These calculated values have been blurred a little, so none is exact.

For the VBO (GaAs relative to AlP₀.₆₈₇₅Sb₀.₃₁₂₅) of a GaAs/AlPSb (Sb fraction 0.3125) heterostructure, coherently strained to (110)-oriented GaAs, approximate HSE06 + SOC yields 0.22 eV.
We consider crystalline Nb on amorphous Al2O3 with 7 O/nm² between them (remark: a learned potential made the glass), for which the approximate r²SCAN rigid work of separation is about 2.32 J m-2.
Note that the approximate r²SCAN rigid work of separation for a crystalline TaWN₂/amorphous HfSiO₄ gate stack (remark: a learned potential made the glass) is 1.10 J m-2.
Evaluating the segregation energy per defect for a Σ13(510) grain boundary in Mo with C in hole 1 with approximate r²SCAN gives about -2.52 eV.
For reference, the approximate r²SCAN+rVV10 with HSE06 band edges CBO (WSeS relative to Mo₀.₇₅W₀.₂₅Se₂) for a vertical WSeS/Mo₀.₇₅W₀.₂₅Se₂ heterostructure of monolayers is -0.2 eV.
Note on Ag migration by the interstitial mechanism in AlN (P63mc, wurtzite, charge +1): energy barrier for migration within the (0 0 1) plane with approximate r²SCAN is 0.6 eV.
Modelling a vertical PtSeTe/MoSeTe heterostructure of monolayers with approximate r²SCAN+rVV10 with HSE06 band edges, one finds that the CBO (PtSeTe relative to MoSeTe) is -0.3 eV.
Entry for F on O's site next to Ti on Mg's site in MgO (Fm-3m): approximate r²SCAN association energy (F_{O}⁺ + Ti_{Mg}⁺ -> (F_{O}-Ti_{Mg})²⁺, positive if bound) = about -0.83 eV.
